compound  symmetry  case  functional  remark  result
Pb(001) on CdF2(110) (fluorite structure)  -  -  ML-r2SCAN+rVV10  this method failed a lab check  work of adhesion (at most twice the metal's surface energy) 0.66 J/m²
Pt$_{4}$Zn$_{4}$Mg$_{3}$  Immm  -  ML-DFT (r2SCAN)  -  reflectance (633 nm) 67.9 %
SiTeO5  P21  -  ML-r2SCAN+rVV10 shifted to the HSE06 gap  -  birefringence at 589 nm 0.039
AsS  Fm-3m  -  ML-r2SCAN+rVV10  -  cohesive energy with spin-orbit coupling 2.96 eV/atom
Cs$_{2}$Cu$_{3}$Se$_{4}$  Fmmm  -  ML-DFT (r2SCAN)  -  magnetisation 0.016 T
Cu$_{2}$Tl$_{3}$V(PO$_{4}$)$_{6}$  P1  -  ML-r2SCAN+U  -  estimated least direct gap 1.40 eV
TlPa3O8  P-3m1  -  ML-DFT (r2SCAN)  -  hole Frohlich coupling 3.19
RbTlGeBr$_{4}$  I4mm  -  ML-r2SCAN+rVV10 shifted to the HSE06 gap  -  direct absorption at 589 nm 7.8 per μm
AgTaMoO$_{6}$  P1  -  ML-DFT (r2SCAN)  -  largest thickness coupling k2 17.18 %
AlPtIn$_{2}$  R$\bar{3}$m  -  ML-r2SCAN+rVV10  -  Young's modulus 90 GPa
Mg2CoMoO6  #225  -  ML-r2SCAN+U  -  mean field temperature 23.3 K
BaSrNi  P2$_{1}$/m  -  ML-r2SCAN+rVV10  -  reflectance (633 nm) 48.8 %
Pr2CuSc4  Cm  -  ML-DFT-PBEsol  4f moments left out  magnetic moment 0.001 μB per atom
HfZrTiAl  I$\bar{4}$m2  -  ML-DFT (r2SCAN)  -  interband ε2 (5 eV) 7.37
Rb$_{2}$BeF$_{4}$  Pnma  evaluated at temperature T = 300 K  ML-DFT (r2SCAN)  -  tunnelling percent of conductivity 32.0
MgSb2S4  C2/m  -  ML-r2SCAN+rVV10  -  elastic constant (C11) 52 GPa
RhAs$_{2}$O$_{6}$  C2/m  -  ML-DFT (r2SCAN)  -  mean sound speed 4.21 km/s
Al$_{5}$Cr$_{3}$Ga$_{15}$Au$_{10}$  P3m1  -  ML-DFT (r2SCAN)  -  states at Fermi level with spin-orbit coupling 0.304 per eV per atom
Sr$_{2}$MgPd$_{3}$Si$_{4}$  P$\bar{4}$m2  -  ML-DFT (r2SCAN)  -  interband ε2 (1 eV) 25.9
ScInIr$_{2}$F$_{14}$  P1  -  ML-DFT (r2SCAN)  -  hydrostatic bulk modulus 33 GPa
Mg$_{2}$SnI$_{6}$  P$\bar{3}$1m  -  ML-r2SCAN + spin-orbit coupling  -  conduction spin splitting 0.0 meV
CrPdTe5  Cmcm  -  ML-r2SCAN+rVV10  -  least unscreened plasma energy over polarisations 1.54 eV
La$_{3}$AgIn$_{2}$  P$\bar{3}$m1  -  ML-DFT (r2SCAN)  -  Poisson ratio 0.352